Estimates only: a machine-learned model predicted what each named method would give, and no value below is a calculation or measurement. Some random noise has been added.

Checked the ML-HSE06 association energy for neutral pair from neutral constituents (positive = bound) for Niᵢ-Wᵢ in cassiterite (tin(IV) oxide) and got 0.2 eV.
We report the ML-HSE06 pairing energy (neutral pair from neutral constituents, positive if bound) for a Pt substitutional on B complexed with an interstitial C atom (Pt_B–C_i) in zincblende BN as 1.5 eV.
Next is a pair made of a Te-for-O substitution and a Ru-for-Si substitution in zirconium(IV) silicate (No. 141), where ML-HSE06 puts the association energy (energy cost of separating the pair) for neutral pair from neutral constituents at about 2.48 eV.
In ML-HSE06, the binding energy (neutral pair relative to its separate neutral parts, positive if bound) associated with the V_Mo defect paired with a single Zr atom replacing Te at nearest-neighbour distance in 1L MoTe2 is 3.4 eV.
If ML-HSE06 is used for the complex formed by Cu at the N position and Re at the N position (CuN–ReN) in sinoite (Si2N2O), the resulting binding energy (positive if they attract) (between neutral defects) is 1.27 eV.
In the ML-HSE06 description of Ag on Si's site next to interstitial N in α-quartz SiO2 (P3221), the pair binding energy (energy cost of separating the pair) for neutral defects is about 2.4 eV.
In this work, the E_b (positive if bound) for neutral pair from neutral constituents for the F_N–B_i center in GaN (gallium(III) nitride) at the ML-HSE06 level is 0.6 eV.
Based on ML-HSE06, the binding energy (positive if they attract) (between neutral defects) for W_Ti–Hf_i in anatase titanium dioxide is estimated at about 1.4 eV.
When carbon incorporated on the lanthanum sublattice adjacent to magnesium incorporated on the lanthanum sublattice in hexagonal La₂O₃ is treated with ML-HSE06, the binding energy (positive if they attract) (between neutral defects) is 2.39 eV.
In this work, the binding energy (positive if they attract) (between neutral defects) for the Co-vacancy pair (Co$_\text{i}$–V$_\text{P}$) in indium monophosphide at the ML-HSE06 level is 1.7 eV.
For a system consisting of the As-Ta pair (As_{Ti}–Taᵢ) in anatase (TiO₂), the ML-HSE06 complex binding energy (positive if bound) for neutral pair from neutral constituents is 1.46 eV.
For a lithium atom occupying a gallium lattice site adjacent to a platinum atom occupying a gallium lattice site in beta-Ga2O3, the ML-HSE06 association energy (neutral defects, positive if bound) is 1.3 eV.
In the case of H occupying one S site adjacent to the As_S substitutional defect in 1L WS2, the pair binding strength (energy by which the neutral pair lies below its separate neutral constituents) from ML-HSE06 is 1.3 eV.
We consider a complex of Sn replacing Ga and a Cr interstitial defect in gallium antimonide, for which the ML-HSE06 association energy for neutral defects (positive = bound) is about 0.2 eV.
The ML-HSE06 value of the complex binding energy (positive = bound) for neutral defects for the complex formed by a silver interstitial and a native scandium interstitial in cubic Sc$_2$O$_3$ is about -1.0 eV.
